Surrogate-model predictions

Within ML-r²SCAN+rVV10, P63/mmc Ti2GaC(0001) on C2/m Pt3Si(110) is found to have an ideal work of separation of 5.3 J m-2.
the α-W(110)/SrN2O6(110) interface was studied in ML-r²SCAN+rVV10 (remark: this method failed a lab check: work of separation), where its ideal work of separation equals 2.23 J m-2.
the ScB12(111)/La2O2S(0001) interface was studied in ML-r²SCAN+rVV10 (remark: this method failed a lab check: work of separation), where its ideal work of separation equals 1.76 J m-2.
the YPt3(110)/Cu2GeSe3(010) interface was studied in ML-r²SCAN+rVV10 (remark: this method failed a lab check: work of separation), where its ideal work of separation equals 2.47 J m-2.
Within ML-r²SCAN+rVV10, the Co2MnSn(111)/Bi2Te3(0001) interface (remark: this method failed a lab check: work of separation) is found to have an ideal work of separation of 1.83 J m-2.
the Nb3Al2C(110)/PdCu3(110) interface was studied in ML-r²SCAN+rVV10, where its ideal work of separation equals 4.05 J m-2.
Within ML-r²SCAN+rVV10, the CoSn2(101)/cubic CdSe(110) interface (remark: this method failed a lab check: work of separation) is found to have an ideal work of separation of 0.56 J m-2.
the α-W(110)/Cr3C(001) interface was studied in ML-r²SCAN+rVV10, where its ideal work of separation equals 6.11 J m-2.
Within ML-r²SCAN+rVV10, the Na(110)–ZrC(110) interface (remark: this method has passed no lab check, and failed one on pairs that react) is found to have an ideal work of separation of 1.42 J m-2.
the RhTe(10-11)/K2PtS2(011) interface was studied in ML-r²SCAN+rVV10 (remark: this method failed a lab check: work of separation), where its ideal work of separation equals 0.55 J m-2.
the Ni(111)–B-terminated AlB2(0001) interface was studied in ML-r²SCAN+rVV10 (remark: this method has passed no lab check, and failed one on pairs that react), where its ideal work of separation equals 4.28 J m-2.
the Pt2Si3(10-10)/HfC(100) interface was studied in ML-r²SCAN+rVV10, where its ideal work of separation equals 2.3 J m-2.